Estimates, from a fitted model

Each compound, then its ML-estimated Debye temperature [kelvin]
Cd4OTe3 158
ScPd2Al 281
Al1.01Co0.1485Ni0.495Ru0.3465 524
I4/mmm La2.9Ga0.1Ni2B2N2.9 330
Pm-3m LaIrPd3 247
Si4Pt2O 324
Ti0.3Pt0.7CoSn 271
NbYZr 227
LiCu3Ru4O12 516
Ni0.68Zn0.32 393
CeHf3As 212
LuRhC2 385
TaReSn 248
SrSiH24C6N6F6 341
BaAs2Al9 362
NaGaSe2 207
FePb 206
NbPbSe2 162
In0.985Pb0.015 113
BiP0.045Sb0.105 123
Ga2Rh 356
Sr3CoRhO6 347
Hf0.74Ta0.26 152
Ce3Sn13Pt4 212